Surrogate-model predictions

[ML-estimated r2SCAN+rVV10] platinum (001) in contact with ZrO2-terminated cubic perovskite-type barium zirconate (001) (remark: this method failed a lab check: a work of adhesion's change between two substrates): W_sep = 1.6 J m⁻²
[ML-estimated r2SCAN+rVV10] rhodium (111)/sodium selenide (111) (remark: this method failed a lab check: work of separation): W_sep = 0.8 J m⁻²
[ML-estimated r2SCAN+rVV10] YbHg (100)/LaZn (110): W_sep = 2 J m⁻²
[ML-estimated r2SCAN+rVV10] YbHg (100)/sodium octafluoroprotactinate(V) (110) (remark: this method failed a lab check: work of separation): W_sep = 1.1 J m⁻²
[ML-estimated r2SCAN+rVV10] zirconium diboride (10-11)/HoTl (111): W_sep = 2.5 J m⁻²
[ML-estimated r2SCAN+rVV10] Fm-3m Al(110) on P-6m2 ZrTe(10-11): W_sep = 1.8 J m⁻²
[ML-estimated r2SCAN+rVV10] tantalum nitride (10-10) (P-62m)/zinc metagermanate (0001) (remark: this method failed a lab check: work of separation): W_sep = 2.6 J m⁻²
[ML-estimated r2SCAN+rVV10] ZrW2 (111)/bismuth (01-12): W_sep = 3.3 J m⁻²
[ML-estimated r2SCAN+rVV10] P-6m2 TaN(10-11) on P42/mnm TaO2(100): W_sep = 2.7 J m⁻²
[ML-estimated r2SCAN+rVV10] Im-3m Mo(111) on Pm-3m MgAu(100): W_sep = 3.1 J m⁻²
[ML-estimated r2SCAN+rVV10] ditantalum boride (211)/TiRe (110): W_sep = 5.4 J m⁻²
[ML-estimated r2SCAN+rVV10] I4/mmm Gd2BiO2(101) on P4mm PbTiO3(100) (remark: this method failed a lab check: work of separation): W_sep = 2.1 J m⁻²